largely disordered HfZr in contact with Al2O3
functional: ML-DFT (r2SCAN)
remark: a learned potential made the glass; this method failed a lab check
effective work function: 3.6 eV

Ga3Mg in contact with Al2O3
functional: ML-DFT (r2SCAN)
remark: a learned potential made the glass; this method failed a lab check
effective work function: 3.6 eV

crystalline Ti3YN4 in contact with SiO2
functional: ML-DFT (r2SCAN)
remark: a learned potential made the glass; this method failed a lab check
effective work function: 3.2 eV

NbTa in contact with HfO2
functional: ML-DFT (r2SCAN)
remark: a learned potential made the glass; this method failed a lab check
effective work function: 3.7 eV

crystalline TaAlC2 in contact with ZrO2, with 2 O/nm² at the interface
functional: ML-DFT (r2SCAN)
remark: a learned potential made the glass; this method failed a lab check
effective work function: 3.7 eV

Ba3Cr on amorphous HfO2
functional: ML-DFT (r2SCAN)
remark: a learned potential made the glass; this method failed a lab check
effective work function: 3.3 eV

Ru3Zr in contact with HfO2
functional: ML-DFT (r2SCAN)
remark: a learned potential made the glass; this method failed a lab check
effective work function: 4.0 eV

W3Ti in contact with Al2O3
functional: ML-DFT (r2SCAN)
remark: a learned potential made the glass; this method failed a lab check
effective work function: 3.9 eV

crystalline Zr3Hf in contact with ZrO2
functional: ML-DFT (r2SCAN)
remark: a learned potential made the glass; this method failed a lab check
effective work function: 3.6 eV

CoMo in contact with ZrO2, with 7 O/nm² at the interface
functional: ML-DFT (r2SCAN)
remark: a learned potential made the glass; this method failed a lab check
effective work function: 4.7 eV

crystalline TaC on amorphous Al2O3 with 7 O/nm² between them
functional: ML-DFT (r2SCAN)
remark: a learned potential made the glass; this method failed a lab check
effective work function: 4.4 eV

Zn3Ni in contact with Al2O3, with 7 O/nm² at the interface
functional: ML-DFT (r2SCAN)
remark: a learned potential made the glass; this method failed a lab check
effective work function: 5.0 eV

CrCu in contact with SiO2
functional: ML-DFT (r2SCAN)
remark: a learned potential made the glass; this method failed a lab check
effective work function: 4.0 eV

NbSi in contact with Al2O3, with 4.5 O/nm² at the interface
functional: ML-DFT (r2SCAN)
remark: a learned potential made the glass; this method failed a lab check
effective work function: 4.5 eV

ReZr in contact with ZrO2
functional: ML-DFT (r2SCAN)
remark: a learned potential made the glass; this method failed a lab check
effective work function: 3.7 eV

W3Be in contact with HfO2, with 2 O/nm² at the interface
functional: ML-DFT (r2SCAN)
remark: a learned potential made the glass; this method failed a lab check
effective work function: 4.0 eV

crystalline HfBa in contact with HfO2, with 2 O/nm² at the interface
functional: ML-DFT (r2SCAN)
remark: a learned potential made the glass; this method failed a lab check
effective work function: 3.3 eV

crystalline AlTc in contact with Al2O3
functional: ML-DFT (r2SCAN)
remark: a learned potential made the glass; this method failed a lab check
effective work function: 4.3 eV

La3Cr on amorphous ZrO2 with 7 O/nm² between them
functional: ML-DFT (r2SCAN)
remark: a learned potential made the glass; this method failed a lab check
effective work function: 3.5 eV

SnTa in contact with Al2O3
functional: ML-DFT (r2SCAN)
remark: a learned potential made the glass; this method failed a lab check
effective work function: 4.5 eV

crystalline NbReN2 on amorphous HfSiO4 with 2 O/nm² between them
functional: ML-DFT (r2SCAN)
remark: a learned potential made the glass; this method failed a lab check
effective work function: 4.6 eV

Pt3Tl in contact with ZrO2
functional: ML-DFT (r2SCAN)
remark: a learned potential made the glass; this method failed a lab check
effective work function: 4.7 eV

crystalline ScZrN2 on amorphous ZrO2 with 4.5 O/nm² between them
functional: ML-DFT (r2SCAN)
remark: a learned potential made the glass; this method failed a lab check
effective work function: 4.0 eV

Fe3Y in contact with ZrO2
functional: ML-DFT (r2SCAN)
remark: a learned potential made the glass; this method failed a lab check
effective work function: 3.6 eV